Estimated by a model fitted to DFT

When interstitial Li next to interstitial O in alpha-quartz SiO2 (space group P3221) is calculated with ML-estimated HSE06, the binding energy (positive if they attract) (Li_i(+1) + O_i(0) → Li_i–O_i(+1)) is 0.24 eV.
When Ga at the Zr position neighboring N in an interstitial position in monoclinic ZrO2 is calculated with ML-HSE06, the binding energy (positive if they attract) (Ga_Zr(-1) + N_i(+1) → Ga_Zr–N_i(0)) is 1.08 eV.
When Fe migration by the interstitial mechanism in HfZrO4 (space group Pc) (ordered ferroelectric, charge 0) is calculated with ML-estimated r2SCAN, the migration barrier is 1.59 eV.
We ran estimated HSE06 on Mg at the Al position neighboring Mo at the Al position in alpha-Al2O3 and found that its binding energy (positive if they attract) (Mg_Al(-1) + Mo_Al(-1) → Mg_Al–Mo_Al(-2)) is -0.36 eV.
When C on Si's site next to interstitial Li in beta-Si3N4 (space group P63/m) is calculated with estimated HSE06, the binding energy (positive if they attract) (between neutral defects) is 2.87 eV.
We ran ML-estimated HSE06 on C at the Se position neighboring O in an interstitial position in 2H-WSe2 and found that its binding energy (positive if they attract) (between neutral defects) is 1.07 eV.
We ran ML-estimated r2SCAN on diffusion of interstitial Ta in monoclinic ZnGaInO4 (space group P2/m) (ordered crystalline, charge state +3) and found that its migration barrier is 1.15 eV.
We ran estimated HSE06 on La at the Ge position neighboring Mn in an interstitial position in alpha-quartz GeO2 (space group P3_121) (remark: shallow levels aren't counted) and found that its transition level above valence band (+3/+2) is 0.09 eV.
When a vacancy of Ga next to a vacancy of Ga in β-Ga2O3 (space group C2/m) is calculated with ML-HSE06 (remark: shallow levels aren't counted), the transition level above valence band (-4/-5) is 2.89 eV.
We ran ML-predicted r2SCAN on Cd migration by the vacancy mechanism in SiC (space group P63mc) (4H, on C's site, paired with a vacancy of C, charge -4) and found that its migration barrier is 4.27 eV.
We ran ML-predicted HSE06 on C at the Ga position neighboring the Ga self-interstitial in GaN and found that its binding energy (positive if they attract) (C_Ga(+1) + Ga_i(+1) + 2 e⁻ → C_Ga–Ga_i(0)) is 4.29 eV.
When a N-on-Al antisite neighboring Si at the Al position in AlN is calculated with ML-estimated HSE06 (remark: shallow levels aren't counted), the transition level above valence band (+2/+1) is 1.68 eV.